Estimates for ideal, clean interfaces

Q: What does estimated r2SCAN+rVV10 give for a film of cubic Rh(111) on cubic ZnS(100) (remark: this method failed a lab check: work of separation)?
A: The work of separation is 2.33 J/m².

Task: estimate the estimated r2SCAN+rVV10 result for a film of orthorhombic Cu3Al(100) on hexagonal ZrNi3(10-10).
Answer: work of separation 4.01 J/m²

Q: What does estimated r2SCAN+rVV10 give for a film of cubic Ta(110) on cubic Ag2O(100) (remark: this method failed a lab check: work of separation)?
A: The work of separation is 5.38 J/m².

Q: What does estimated r2SCAN+rVV10 give for Fd-3m LuRh2(111) on Pm-3m LaZn(110)?
A: The work of separation is 3.51 J/m².

Task: estimate the estimated r2SCAN+rVV10 result for a film of tetragonal Th2N2Te(103) on cubic CoAl2O4(110).
Answer: work of separation 1.58 J/m²

Q: What does estimated r2SCAN+rVV10 give for a film of cubic K2Pt(110) on orthorhombic NdGaO3(100)?
A: The work of separation is 1.24 J/m².

Task: estimate the estimated r2SCAN+rVV10 result for a film of tetragonal Cu2ZnGeS4(110) on cubic Ca2Ta2O7(110).
Answer: work of separation 0.62 J/m²

Task: estimate the estimated r2SCAN+rVV10 result for Fm-3m Ir(111) on Pbca ZnSb(010) (remark: this method failed a lab check: work of separation).
Answer: work of separation 2.56 J/m²

Q: What does estimated r2SCAN+rVV10 give for a film of cubic ZnTe(111)A on trigonal Ge2Sb2Te5(0001)?
A: The work of separation is 0.33 J/m².

Task: estimate the estimated r2SCAN+rVV10 result for a film of hexagonal NiAs(10-10) on cubic Nb(110).
Answer: work of separation 3.22 J/m²

Task: estimate the estimated r2SCAN+rVV10 result for Fm-3m Pt(100) on Pm-3m Ni3Si(100).
Answer: work of separation 5.03 J/m²

Q: What does estimated r2SCAN+rVV10 give for Cmc21 WP2(010) on R-3m B(01-12) (remark: this method failed a lab check: work of separation)?
A: The work of separation is 3.49 J/m².

Task: estimate the estimated r2SCAN+rVV10 result for P42/ncm AuI(001) on I4/mcm Ba3TiS5(001).
Answer: work of separation 0.39 J/m²

Q: What does estimated r2SCAN+rVV10 give for Ag(001) on HfC(110) (rock salt structure) (remark: this method has passed no lab check, and failed one on pairs that react)?
A: The work of separation is 2.45 J/m².

Task: estimate the estimated r2SCAN+rVV10 result for a film of cubic LaPt2(110) on orthorhombic BiGaO3(001) (remark: this method failed a lab check: work of separation).
Answer: work of separation 1.92 J/m²

Q: What does estimated r2SCAN+rVV10 give for Cmcm SrSn(111) on Pm-3n V3Si(110)?
A: The work of separation is 2.26 J/m².